Predictions of a model fitted to DFT for real and hypothetical materials.

Mo2GaSi (molybdenum gallium silicide) (No. 38) by ML-r²SCAN -> shear modulus 111 GPa
Pb0.5Ca0.5HfO3–CaHfO3 heterointerface, (001) orientation, at the in-plane lattice constant of BaSnO3 by an ML model of a dielectric-dependent hybrid + SOC (remark: this method failed a lab check) -> band offset CBM(second layer) − CBM(first layer) 0.73 eV
MoO2(SO3) (No. 14) by ML-r²SCAN+D4 -> static dielectric constant κ 9.7
intermetallic Zr5Mn (No. 65), (010) facet by ML-r²SCAN -> vacuum work function 3.87 eV